Read every value below as a machine-learned estimate of what the stated method would give, not as a calculation or measurement. Some random noise has been added.

The ML-estimated r2SCAN+rVV10 prediction for the film-substrate work of separation (including relaxation, with the impurity remaining on the surface where it is more stable) of an overlayer of W(110) on S-ended Ti2SC(0001) (211 MAX structure) with C at a dose of 1.0e15 cm^-2 at the buried interface (remark: this method has passed no lab check, and failed one on pairs that react) is 1.40 J m-2.
Result for CuAu(101)/TaC(001) (rock salt structure) with Mn at 8.8 atoms per nm² between film and substrate (remark: not checked against measurements), ML-estimated r2SCAN level, relaxed work of separation: 2.65 J m-2.
At the ML-estimated r2SCAN level, the separation energy per unit area (after relaxation, impurity kept on the side that minimizes the energy) for Cu(111) on LaScO3(100) (orthorhombic perovskite structure) with 0.58 ML of Si trapped beneath the film (remark: not checked against measurements) is 1.2 J m-2.
Result for the Cu(111)/MgB2(10-11) (aluminium diboride structure) interface after the addition of 11.9 atoms of H per square nanometre (remark: this method has passed no lab check, and failed one on pairs that react), ML-estimated r2SCAN+rVV10 level, relaxed work of adhesion: about 0.9 J m-2.
Density functional theory with ML-estimated r2SCAN puts the relaxed adhesion energy (work per area to split the interface, minimized over which surface keeps the impurity) for Cr(110)/Zr-ended SrZrO3(101) (orthorhombic perovskite structure) with 0.58 ML of O between film and substrate (remark: not checked against measurements) at 0.8 J m-2.
This section concerns Cr(110)/Si2N2O(010) (sinoite structure) with 9.3 atoms/nm² of N between film and substrate (remark: not checked against measurements), whose separation energy per unit area (after relaxation, impurity kept on the side that minimizes the energy) in ML-estimated r2SCAN is 1.6 J m-2.
ML-estimated r2SCAN puts the work of separation after relaxation for In(101)/Ti5Si3(10-10) (Mn5Si3 structure) with an amount of B equivalent to 1.00 ML between film and substrate (remark: not checked against measurements) at about 1.1 J m-2.
The ML-estimated r2SCAN number for the separation energy per unit area (after relaxation, impurity kept on the side that minimizes the energy) of Au(111) on AlF3(11-20) (rhombohedral trifluoride structure) with an amount of Cl equivalent to 0.80 ML where the two meet (remark: not checked against measurements) is 0.00 J m-2.
